Calculated results with some random noise added

monoclinic HfO$_{2}$ (P2$_{1}$/c, no. 14), Ta replacing Hf next to C replacing O (TaHf–CO) by approximate HSE06 hybrid DFT -> (−/2−) charge transition level above the VBM 5.43 eV